All values below are estimates from a machine-learned model of what the named method would give, not calculations or measurements. Some random noise has been added.

The binding energy (separated minus paired, all defects neutral) that surrogate HSE06 assigns to substitutional Si on the O site and an interstitial Nb atom in adjacent positions in the α-Al2O3 lattice is 5.5 eV.
Within surrogate HSE06, the defect binding energy (pair and separate parts all uncharged, positive means bound) for the In_Hf substitutional defect with one Se atom in place of a host O atom as its nearest neighbour in HfO2 (P21/c) comes to 1.5 eV.
For the binding energy (cost of moving the two defects far apart, all species neutral) of a pair of adjacent defects in La2O3 (P-3m1) comprising an interstitial Mo atom and the Cr_i defect, surrogate HSE06 yields 1.9 eV.
For the binding energy (neutral pair relative to its separate neutral parts, positive if bound) of the nearest-neighbour configuration of interstitial N and Ta occupying one Cd site in zinc-blende CdTe, surrogate HSE06 yields 4.2 eV.
Evaluating the neutral-pair binding energy for interstitial Co and a single C atom replacing O in adjacent positions in the Ga2O3 lattice with surrogate HSE06 gives 3.2 eV.
